A fitted model's guesses (not calculations).

We ran ML-r²SCAN on the Bi_B–B_Bi double antisite in B3BiO6 (R-3) (charge: 0) and found that its energy to exchange two nearby atoms is 2.68 eV. When Sc4Al4P5 (R3m) is calculated with ML-r2SCAN+rVV10, the formation energy is -1.06 eV/atom.